Crystal  Space group  System  Functional  Remark  Result
amorphous 42.5SnO₂–29.1ZrO₂–11.7Ga₂O₃–16.8ZnO (mol%)  -  -  ML-r²SCAN+rVV10  a learned potential made the glass  density 5.92 g/cm3
Si-doped hcp-Co at 800 K  -  -  ML-r²SCAN  -  GB segregation free energy -0.25 eV
BaTi(BO3)2  R-3  (10-14) surface  an ML model of the study of adsorption in HSE06 (starting from r²SCAN's structures)  -  H₂O adsorption energy (HSE06) -0.67 eV
BaGeF4  P4/nmm  -  ML-r²SCAN+rVV10  without LO-TO splitting  highest phonon wavenumber at q = 0 (without LO–TO splitting) 518 1/cm
Bi₁₄O₂₀(SO₄)  Cm, No. 8  point defect In_Bi  an ML model of the study of a defect (r²SCAN, against HSE06's band edges)  further charges may be stable  ΔHf of the defect at EF = E_VBM + Eg/2 in its most favorable growth limit 0.75 eV
amorphous 43.9In₂O₃–28.8ZrO₂–27.3SiO₂ (mol%)  -  -  ML-r²SCAN  a learned potential made the glass  static dielectric constant 15.0
Mo4Ru5Si  P4/mmm  -  ML-r²SCAN  -  plasma energy ħω_p 6.06 eV
CdSiP₂ chalcopyrite  -  (110) surface  an ML model of the study of adsorption in HSE06 (starting from r²SCAN's structures)  -  CO adsorption energy (HSE06) -0.35 eV
amorphous As₅₃S₄₇  -  -  ML-r²SCAN+D3  a learned potential made the glass  energy of formation (E_form) -0.01 eV/atom
In₉Ag₃GeC₃F₃₆  P3̄, No. 147  -  ML-HSE06  -  high-frequency dielectric constant ε∞ 2.40
SrCd₂As₂  P3̄m1, No. 164  (101̄1) surface, from the bulk band edges  ML-HSE06  -  ionisation energy 4.00 eV
cubic MgZrF₆  -  (100) surface, from the bulk band edges  ML-HSE06  -  ionisation energy 11.87 eV
Ca₃FeRhO₆  R3̄c, No. 167  -  ML-r²SCAN  -  high-frequency dielectric constant ε∞ 5.26
CuVS₂  R3m, No. 160  point defect Y_Cu, in the growth that favours it most  ML-r²SCAN+rVV10 with HSE06 band edges  further charges may be stable  formation energy (EF = Eg/2) 2.88 eV
BaMg₁₂Pb₃C₁₆O₄₈  P3̄m1, No. 164  -  ML-r²SCAN+rVV10  -  static dielectric constant ε0 10.8
amorphous 59.2SiO₂–17.8B₂O₃–13.8Sc₂O₃–9.2ZrO₂ (mol%)  -  -  ML-r²SCAN  a learned potential made the glass  static dielectric constant 6.69
TlCd2O2(BO3)  P2/m  O migration by the interstitial mechanism, charge: 1, path: the easiest  ML-HSE06 on a learned potential's paths  -  activation energy for migration 0.82 eV
LaTa₇O₁₉  P6̄c2, No. 188  at 300 K  ML-r²SCAN  -  isotope-pure lattice thermal conductivity (LTC) 2.04 W m⁻¹ K⁻¹
Ba₂CaWO₆  P2₁/c, No. 14  -  ML-HSE06  without LO-TO splitting  highest phonon wavenumber at q = 0 (without LO–TO splitting) 837 1/cm
Bi₂Cr₃O₁₂  Pba2, No. 32  neutral point defect v_O, O-rich  ML-r²SCAN  -  formation enthalpy 2.23 eV
AgGeI₂Br  P3m1, No. 156  -  ML-r²SCAN+rVV10  -  valence-band hole effective mass 1.05 m_0
In (101)/rutile-structured RuO₂ (100)  -  -  ML-r²SCAN+rVV10  this method failed a lab check  ideal work of separation (W_sep) 1.79 J/m2
BaCo₂As₂  Imm2, No. 44  (001) surface  ML-r²SCAN  -  E_vac − EF 1.38 eV
SrLa2Pt  R3m  (01-12) surface  ML-r²SCAN  -  E_vac − EF 2.56 eV
Sn₅C₄N  Immm, No. 71  -  ML-r²SCAN  -  bulk modulus B0 133 GPa
ZnSe–Al₀.₆₈₇₅Ga₀.₃₁₂₅P₀.₈₇₅Sb₀.₁₂₅ heterointerface (substrate: Ge(110))  -  -  ML-HSE06 + spin-orbit coupling  this method failed a lab check  barrier height for holes going from ZnSe to Al₀.₆₈₇₅Ga₀.₃₁₂₅P₀.₈₇₅Sb₀.₁₂₅ -0.66 eV
AuPb₃ on top of SiGe (100)  -  -  ML-r²SCAN  -  specific interface energy γi 0.66 J/m2
RbSi₂P₃  C2/c, No. 15  temperature: 300  ML-r²SCAN  -  lattice contribution to the thermal conductivity at 300 K (directional average, single isotope per element, r2SCAN + BTE) 2.93 W m⁻¹ K⁻¹
DyAgSb₂  P4/nmm, No. 129  -  ML-r²SCAN  -  bulk modulus B0 71 GPa
VNi3 on ZnO(10-10)  -  -  ML-r²SCAN with HSE06 band edges  this method failed a lab check  ΦBn -0.17 eV
Cs₂Mg₂NiH₆  Pnma, No. 62  (110) surface, from the bulk band edges  ML-r²SCAN  -  ionisation energy 2.49 eV
Tl2NaAlF6  R-3m  -  ML-r²SCAN  -  electron effective mass 0.60 m_0